Predictions of a model fitted to DFT for known or invented materials (not first-principles results):

With ML-r2SCAN meta-GGA, we obtain for Hg2Ta6W5 [I4/mmm] an estimated VBM–CBM gap of 0.00 eV.

With ML-r²SCAN with HSE06 band edges, we obtain for VRh/InAlAs2(110) (remark: this method failed a lab check) an n-type Schottky barrier of 0.52 eV.